{"compound": "Nb3Fe2PdRh", "space_group": "R-3m", "method": "ML-DFT-r2SCAN", "interband ε2 (0.5 eV)": 117}
{"compound": "Ag2ScAlTe4", "space_group": "Pmn2_1", "method": "ML-r²SCAN with spin–orbit coupling", "conduction spin splitting [meV]": 1.4}
{"compound": "Y3Sc5O12", "space_group": "Ia-3d", "method": "ML-DFT-r2SCAN", "hole Frohlich coupling": 4.4}
{"compound": "Ba5Ge2As6", "space_group": "Pbam", "method": "ML-r²SCAN+rVV10", "electron mass (along c) [m_e]": 0.129}
{"compound": "Bi(BF4)F", "space_group": "C2/c", "method": "ML-DFT-HSE06", "electronic polarisability [Å³ per formula unit]": 8.9}
{"compound": "PdAuZn2", "space_group": "Pmma", "method": "ML-r²SCAN+rVV10", "absorption of a small sphere in water (400 to 700 nm) [μm²/μm³]": 30.3}
{"compound": "Sr7Mg7Ir2Pt8", "space_group": "Pmmn", "method": "ML-r²SCAN+rVV10", "cohesive energy with spin-orbit coupling [eV/atom]": 4.15}
{"compound": "YTeMnP2", "space_group": "I-4m2", "method": "ML-DFT-r2SCAN", "remark": "probably metallic, and in good metals electrons carry most of the heat", "minimum lattice thermal conductivity [W/(m K)]": 0.658}